Compound	Symmetry	System	Method	Remark	Result
Hf4Ru5Al	P4/mmm	-	ML-DFT (r2SCAN)	-	intraband plasma frequency 4.27 eV
amorphous Ga8Ge30Se62	-	-	ML-r²SCAN+D3	a learned potential made the glass	estimated energy gap excluding band tails 1.63 eV
CsNd(SO4)2	P-1	-	ML-DFT (r2SCAN)	-	conduction-band effective mass 4.2 m₀
BaGd2Te4	P21/c	(10-1) surface	ML-DFT (r2SCAN)	-	VBM depth below vacuum 4.81 eV
Cu2InGaSe4	P-1	neutral Se vacancy (V_Se), selenium-rich environment	ML-DFT (r2SCAN)	-	defect formation enthalpy ΔH_f 2.33 eV
Zr3Ni4Si2	P-62m	-	ML-DFT (r2SCAN)	-	modulus of elasticity in shear 74 GPa
amorphous Al0.45Si0.35Hf0.16La0.04O1.434N0.214	-	-	ML-r²SCAN+rVV10	a learned potential made the glass	mass density 4.23 g/cc
LiBa3Sc2CoAs2O5	I-4m2	-	ML-r²SCANh	-	formation energy -2.54 eV atom⁻¹
Li3Mg2AuGa6O12	P-31m	Ti at the Ga position (Ti_Ga)	an ML model of the study of a defect (r²SCAN, against HSE06's band edges)	further charges may be stable	defect formation energy E_f (E_F at midgap, most favorable chemical potentials) 1.34 eV
(10-11) Li7AlIn2Ge7F26 surface	R3m	-	ML-r²SCAN+rVV10	-	surface energy per unit area 0.34 J m-2
(010) ZrSr surface	Cmcm	-	ML-DFT (r2SCAN)	-	workfunction 2.56 eV
amorphous Al46Si32Y22 oxynitride with 8% N	-	-	ML-r²SCAN+rVV10	a learned potential made the glass	mass density 3.43 g/cc
SmNbN2	Pnma	neutral N vacancy (V_N), nitrogen-rich environment	ML-DFT (r2SCAN)	-	defect formation enthalpy ΔH_f 3.12 eV
(11-20) Ta2RhSc3 surface	P6_3/mmc	-	ML-DFT (r2SCAN)	-	surface energy per unit area 1.63 J m-2
NaLiZnS2	I-4m2	-	ML-hybrid DFT (HSE06)	-	estimated energy gap 3.42 eV
BaCoN3	C2/m	-	ML-DFT (r2SCAN)	-	modulus of elasticity in shear 12.1 GPa